Crystal & Symmetry & System & Functional & Remark & Result \\
\hline
MgCdGe$_{2}$As$_{4}$ & No. 146 & - & ML-DFT (r2SCAN) & - & electron effective mass m* 0.07 m_0 \\
bcc Mo & - & dilute Al dopant & ML-DFT (r2SCAN) & - & enthalpy of solution from the pure element -0.7 eV \\
Sc$_{2}$InTe & No. 166 & - & ML-hybrid DFT (HSE06) & - & estimated electronic band gap 0.0 eV \\
Pd(001)/TiO2-terminated SrTiO$_{3}$(001) stack & - & - & ML-r²SCAN+rVV10 & this method failed a lab check & interfacial cleavage energy 1.5 J m-2 \\
Ni(100)/XeF$_{3}$(11$\bar{1}$) & - & - & ML-r²SCAN+rVV10 & this method failed a lab check & work of separation (WoS) 3.3 J m-2 \\
Ag2Bi2TeSe3 & C2/c & - & ML-r²SCAN+rVV10 & - & average lattice thermal conductivity κ$_{L}$ at 300 K without isotope scattering (Boltzmann transport equation, r2SCAN) 0.6 W/mK \\
Ge$_{7}$H$_{12}$Na$_{2}$O$_{11}$S & No. 2 & (111) slab, from the bulk band edges & ML-hybrid DFT (HSE06) & - & E$_{vac}$ − E$_{VBM}$ 6.0 eV \\
Ca$_{7}$(CN$_{2}$)$_{3}$F$_{8}$ & No. 11 & (012) slab, from the bulk band edges & ML-hybrid DFT (HSE06) & - & E$_{vac}$ − E$_{VBM}$ 5.8 eV \\
Ta3Ti2Si3 & P63/mcm & (10-10) surface & ML-DFT (PBEsol) & - & work function Φ 4.8 eV \\
Nb$_{2}$WFe & No. 123 & Nb diffusion via vacancies, path: the easiest & ML-HSE06 on a learned potential's paths & - & diffusion barrier 1.0 eV \\
AgTiNbO$_{5}$ & No. 12 & - & ML-DFT (r2SCAN) & - & estimated electronic band gap 2.0 eV \\
Pnnm RuP2(010) on Cm InGa3N4(010) [wurtzite (11-20)] & - & - & ML-r²SCAN+rVV10 & this method failed a lab check & work of separation (WoS) 1.9 J m-2 \\
Sn$_{3}$W(SbO$_{4}$)$_{6}$ & No. 146 & - & ML-DFT (r2SCAN) & - & effective mass of holes 8 m_0 \\
Mg2Ga2WO4(OH)2S2 & P3m1 & - & ML-r²SCAN+rVV10 & - & estimated electronic band gap 1.9 eV \\
Ca$_{4}$HfN$_{4}$ & No. 2 & (011) slab, from the bulk band edges & ML-DFT (r2SCAN) & - & E$_{vac}$ − E$_{VBM}$ 2.5 eV \\
Li$_{18}$Bi$_{5}$RuSe$_{18}$ & No. 1 & - & ML-r²SCAN+rVV10 & - & bulk modulus K 31 GPa \\
Ti$_{5}$Co$_{6}$Pd & No. 65 & neutral Ti vacancy, Ti-rich limit & ML-DFT (r2SCAN) & - & E$_{form}$ 2.6 eV \\
2L-HfTe$_{2}$ & - & - & ML-r²SCAN+rVV10 & this method failed a lab check & reversible work of separation per unit interface area 0.31 J m-2 \\
NiGeCr$_{4}$S$_{8}$ & No. 105 & for T = 300 K & ML-DFT (r2SCAN) & - & lattice thermal conductivity κ$_{l}$ in the absence of isotopic disorder 7 W/mK \\
film of ScPt$_{3}$ on diamond(110) & - & - & ML-r²SCAN with HSE06 band edges & this method failed a lab check & Φ$_{Bn}$ 4.2 eV \\
Fr$_{2}$PaSCl$_{5}$ & No. 107 & - & ML-r²SCAN+rVV10 & - & effective mass of holes 2.9 m_0 \\
LaInBiSb & No. 11 & (11$\bar{2}$) slab & ML-r²SCAN+rVV10 & - & γ$_{surf}$ 0.8 J m-2 \\
Ag$_{2}$Mn$_{2}$O$_{4}$Se & No. 62 & - & ML-r²SCAN and HSE06 & - & low-frequency dielectric constant 14 \\
Bi$_{2}$Te$_{3}$ monolayer on a Td-WTe$_{2}$ electrode & - & - & ML-r²SCAN+rVV10 & - & unrelaxed separation energy per unit area 0.2 J m-2 \\
Ti$_{2}$AlC(0001) deposited on Ge$_{2}$Sb$_{2}$Te$_{5}$(0001) & - & - & ML-r²SCAN+rVV10 with HSE06 band edges & this method failed a lab check & Φ$_{Bn}$ -0.1 eV \\
FeGaN$_{2}$ & No. 33 & N-on-Fe antisite & ML-DD-RSH-CAM & further charges may be stable & (-/0) acceptor level above the valence band 2.5 eV \\
Pd$_{3}$C$_{3}$IrCu$_{2}$ & No. 10 & - & ML-DFT (r2SCAN) & - & ω$_{p}$ 4.5 eV \\
amorphous S56Zn24Ga20 oxide & - & - & ML-r²SCAN+rVV10 & a learned potential made the glass & Young's modulus (Y) 50 GPa \\
LaGaO3/SrZrO3 on LaScO3(001) & - & - & an ML model of a dielectric-dependent hybrid+SOC & this method failed a lab check & barrier height for electrons going from the first layer to the second layer 0.1 eV \\
CdSnAsP & No. 9 & - & ML-DFT (r2SCAN) & - & optical dielectric constant calculated with r2SCAN 13 \\
Lu$_{2}$Te$_{3}$ & No. 166 & neutral Te vacancy, Te-rich limit & ML-DFT (r2SCAN) & - & E$_{form}$ 3.8 eV \\
C$_{8}$H$_{16}$O$_{5}$Na & No. 15 & - & ML-r²SCAN+rVV10 & - & bulk modulus K 17 GPa \\